Q: What does ML-r2SCAN+rVV10 give for the AlN(11−20) (wurtzite type)–Pd(001) interface (remark: this method failed a lab check)?
A: The work of separation is 2.34 J/m².

Q: What does ML-r2SCAN+rVV10 give for Zr(0001) on Sc2Si2O7(110) (thortveitite structure) (remark: this method failed a lab check)?
A: The work of separation is 1.78 J/m².

Task: estimate the ML-r2SCAN+rVV10 result for the YF3(111) (β-YF3 type)–Na(110) interface (remark: this method failed a lab check).
Answer: work of separation 0.47 J/m²

Q: What does ML-r2SCAN+rVV10 give for the C-terminated MoC(0001) (tungsten carbide type)–Ir(001) interface (remark: this method failed a lab check)?
A: The work of separation is 6.35 J/m².

Q: What does ML-r2SCAN+rVV10 give for Ir(111) on Nb2C(01−11) (anti-CdI2 structure) (remark: this method failed a lab check)?
A: The work of separation is 4.82 J/m².

Task: estimate the ML-r2SCAN+rVV10 result for the MgAl2O4(001) (spinel type)–Pt3Sn(111) interface (remark: this method failed a lab check).
Answer: work of separation 0.76 J/m²

Task: estimate the ML-r2SCAN+rVV10 result for the TaSi2(0001) (C40 type)–CuPd(110) interface (remark: this method failed a lab check).
Answer: work of separation 4.17 J/m²

Task: estimate the ML-r2SCAN+rVV10 result for Be(0001) on LiCl(110) (rock salt structure) (remark: this method failed a lab check).
Answer: work of separation 0.32 J/m²

Q: What does ML-r2SCAN+rVV10 give for the Pd2Si(0001) (Fe2P type)–In(101) interface (remark: this method failed a lab check)?
A: The work of separation is 2.07 J/m².

Task: estimate the ML-r2SCAN+rVV10 result for the BeAl2O4(101) (olivine type)–Pt3Sn(111) interface (remark: this method failed a lab check).
Answer: work of separation 1.24 J/m²

Q: What does ML-r2SCAN+rVV10 give for the Si-terminated CoSi(111) (FeSi type)–Ti(0001) interface (remark: this method failed a lab check)?
A: The work of separation is 4.84 J/m².

Q: What does ML-r2SCAN+rVV10 give for the Y2Si2O7(111) (thortveitite type)–CuAu(101) interface (remark: this method failed a lab check)?
A: The work of separation is 0.77 J/m².

Task: estimate the ML-r2SCAN+rVV10 result for the C(111) (diamond structure)–V(110) interface (remark: this method failed a lab check).
Answer: work of separation 3.36 J/m²

Task: estimate the ML-r2SCAN+rVV10 result for W(110) on V-ended VB2(0001) (aluminium diboride structure) (remark: this method failed a lab check).
Answer: work of separation 6.18 J/m²

Task: estimate the ML-r2SCAN+rVV10 result for the ScN(001) (rock salt type)–Pt(001) interface (remark: this method failed a lab check).
Answer: work of separation 2.39 J/m²

Task: estimate the ML-r2SCAN+rVV10 result for the TaB(111) (CrB type)–Tl(0001) interface (remark: this method failed a lab check).
Answer: work of separation 1.68 J/m²

Task: estimate the ML-r2SCAN+rVV10 result for Sb(0001) on WO3(001) (monoclinic tungsten trioxide structure) (remark: this method failed a lab check).
Answer: work of separation 0.39 J/m²

Task: estimate the ML-r2SCAN+rVV10 result for the LiCl(110) (rock salt type)–Y(0001) interface (remark: this method failed a lab check).
Answer: work of separation 0.74 J/m²

Q: What does ML-r2SCAN+rVV10 give for AgMg(110) on Ga2O3(0001) (corundum structure) (remark: this method failed a lab check)?
A: The work of separation is 1.77 J/m².

Q: What does ML-r2SCAN+rVV10 give for the VSi-terminated V3Si(001) (A15 type)–Rh(111) interface (remark: this method failed a lab check)?
A: The work of separation is 5.36 J/m².

Q: What does ML-r2SCAN+rVV10 give for the SnO2(101) (rutile type)–Na(110) interface (remark: this method failed a lab check)?
A: The work of separation is 1.96 J/m².

Q: What does ML-r2SCAN+rVV10 give for Be(0001) on CaF2(110) (fluorite structure) (remark: this method failed a lab check)?
A: The work of separation is 0.47 J/m².

Q: What does ML-r2SCAN+rVV10 give for Bi(0001) on PtCoO2(01−12) (delafossite structure) (remark: this method failed a lab check)?
A: The work of separation is 0.93 J/m².

Task: estimate the ML-r2SCAN+rVV10 result for the GeO2(101) (rutile structure)–CuPd(110) interface (remark: this method failed a lab check).
Answer: work of separation 1.48 J/m²

Q: What does ML-r2SCAN+rVV10 give for the V-terminated SrVO3(001) (cubic perovskite type)–Pb(111) interface (remark: this method failed a lab check)?
A: The work of separation is 0.65 J/m².

Q: What does ML-r2SCAN+rVV10 give for the MoSi-terminated Mo5Si3(110) (W5Si3 type)–Nb(110) interface (remark: this method failed a lab check)?
A: The work of separation is 4.55 J/m².

Task: estimate the ML-r2SCAN+rVV10 result for the KMgF3(110) (cubic perovskite type)–Cu(001) interface (remark: this method failed a lab check).
Answer: work of separation 0.56 J/m²

Task: estimate the ML-r2SCAN+rVV10 result for the MgTiO3(10−14) (ilmenite type)–Zn(0001) interface (remark: this method failed a lab check).
Answer: work of separation 0.56 J/m²

Task: estimate the ML-r2SCAN+rVV10 result for the BaO(001) (rock salt type)–CuAu(101) interface (remark: this method failed a lab check).
Answer: work of separation 0.84 J/m²

Q: What does ML-r2SCAN+rVV10 give for Ti(0001) on MgAl2O4(001) (spinel structure) (remark: this method failed a lab check)?
A: The work of separation is 1.48 J/m².

Task: estimate the ML-r2SCAN+rVV10 result for the Sn-terminated Zr2SnC(0001) (211 MAX type)–Pd(111) interface (remark: this method failed a lab check).
Answer: work of separation 3.68 J/m²

Q: What does ML-r2SCAN+rVV10 give for the NbB(010) (CrB type)–Sb(0001) interface (remark: this method failed a lab check)?
A: The work of separation is 2.42 J/m².